Machine-learning estimates, not calculations

compound; system; functional; remark; (+1/0) level's depth below the conduction band minimum [eV]
4H-SiC; Te substituting for C neighboring Mg substituting for Si; ML-estimated HSE; shallow levels aren't counted; 2.62